Surrogate-model predictions

- AlN, hafnium interstitial migration, q=+2: ML-estimated HSE migration barrier 2.01 eV
- GaSb, vacancy-mediated lithium diffusion on the gallium sublattice, q=-1: ML-estimated HSE migration barrier 1.52 eV
- MgO, phosphorus–tin defect pair (PO–SnMg): estimated HSE binding energy for E_F at the CBM (> 0 is attractive) 0.79 eV
- HfO2 in P21/c, P migration by the interstitial mechanism, monoclinic, charge +3: ML-r²SCAN migration barrier 2.5 eV
- GaN, copper–gallium defect pair (Cu(i)–Ga(i)): estimated HSE binding energy for neutral defects (> 0 is attractive) 1.75 eV
- Si, lithium–hydrogen defect pair (Li(Si)–H(i)): ML-HSE binding energy for Li(Si)′ + H(i)′ → (Li(Si)–H(i))′′ (> 0 is attractive) 1.05 eV
- wurtzite ZnO in P63mc, Y on Zn's site next to Zr on Zn's site: ML-HSE binding energy for E_F at midgap (> 0 is attractive) -0.83 eV
- 2H-WSe2, molybdenum–chromium defect pair (Mo(W)–Cr(i)): surrogate HSE binding energy for E_F at the CBM (> 0 is attractive) 0.05 eV
- InP in F-43m, K migration by the interstitial mechanism, zinc-blende, charge +1: ML-predicted r²SCAN migration barrier 1.16 eV
- theta-Al2O3 in C2/m, Sc on Al's site next to Sn on Al's site: ML-predicted HSE (remark: shallow levels aren't counted) (1-/1+) level relative to the valence band maximum 5.01 eV
- monoclinic ZrO2 in P21/c, lanthanum–zinc defect pair (LaZr–ZnZr): ML-predicted HSE (remark: shallow levels aren't counted) (0/1+) level relative to the valence band maximum 0.36 eV
- 4H-SiC, tin–carbon defect pair (Sn(Si)–C(i)): ML-HSE (remark: shallow levels aren't counted) (0/1+) level relative to the valence band maximum 1.65 eV
- h-BN in P63/mmc, scandium–tantalum defect pair (ScB–TaB): ML-predicted HSE (remark: shallow levels aren't counted) (0/1+) level's depth below the conduction band minimum 2.4 eV
- zinc-blende GaP in F-43m, I on P's site next to Lu on Ga's site: ML-HSE (remark: shallow levels aren't counted) (0/2+) level relative to the valence band maximum 1.89 eV
- rutile SnO2, carbon–zinc defect pair (CO–ZnSn): ML-predicted HSE (remark: shallow levels aren't counted) (0/2+) level relative to the valence band maximum 2.48 eV
- Si2N2O in Cmc21, O on N's site next to interstitial F: estimated HSE (remark: shallow levels aren't counted) (2-/0) level relative to the valence band maximum 4.9 eV
- zircon-type HfSiO4, fluorine–potassium defect pair (F(O)–K(i)): surrogate HSE (remark: shallow levels aren't counted) (2-/0) level's depth below the conduction band minimum 0.74 eV
- HfZrO4 in Pc, C on Hf's site next to La on Hf's site, an ordered alloy: estimated HSE binding energy for C(Hf)• + La(Hf)′ → (C(Hf)–La(Hf))× (> 0 is attractive) 1.01 eV
- cubic NiSi2 in Fm-3m, vacancy-mediated scandium diffusion on the silicon sublattice, fluorite-type: ML-predicted r²SCAN migration barrier 1.93 eV
- ZnSe, phosphorus interstitial migration, q=+3: ML-r²SCAN migration barrier 1.22 eV
- trigonal GeO2 in P3121, arsenic interstitial migration, α-quartz, q=+5: ML-estimated r²SCAN migration barrier 1.47 eV
- cubic BAs in F-43m, Al on B's site next to interstitial C: ML-estimated HSE (remark: shallow levels aren't counted) (0/2+) level's depth below the conduction band minimum 1.62 eV
- zinc-blende SiGe in F-43m, potassium–tin defect pair (KGe–SnGe), an ordered alloy: surrogate HSE binding energy for K(Ge)′ + Sn(Ge)× → (K(Ge)–Sn(Ge))′ (> 0 is attractive) 0.25 eV
- hexagonal La2O3, phosphorus–hydrogen defect pair (P(La)–H(i)): estimated HSE binding energy for neutral defects (> 0 is attractive) 2.67 eV
- molybdenite (MoS2) in P63/mmc, carbon–chlorine defect pair (C(S)–Cl(i)): ML-estimated HSE (remark: shallow levels aren't counted) (1-/0) level relative to the valence band maximum 0.62 eV
- SnO in P4/nmm, N migration by the interstitial mechanism, tetragonal, charge -3: ML-predicted r²SCAN migration barrier 1.19 eV
- rhombohedral AlLaO3 in R-3c, hafnium–beryllium defect pair (Hf(La)–Be(i)): ML-HSE (remark: shallow levels aren't counted) (0/1+) level's depth below the conduction band minimum 0.4 eV
- beta-Ga2O3 in C2/m, Zr on Ga's site next to interstitial Li: ML-predicted HSE binding energy for neutral defects (> 0 is attractive) -0.39 eV
- monoclinic ZnGaInO4 in P2/m, cadmium–gallium defect pair (CdIn–GaZn), an ordered alloy: ML-estimated HSE (remark: shallow levels aren't counted) (0/1+) level relative to the valence band maximum 0.27 eV
- β-Si3N4 in P63/m, Te on N's site next to a vacancy of N: estimated HSE binding energy for neutral defects (> 0 is attractive) 4.14 eV
- Cu2O in Pn-3m, K migration by the interstitial mechanism, cuprite, charge +1: surrogate r²SCAN migration barrier 0.23 eV
- α-quartz SiO2 in P3221, Mg on Si's site next to Na on Si's site: surrogate HSE binding energy for E_F at the VBM (> 0 is attractive) 2.6 eV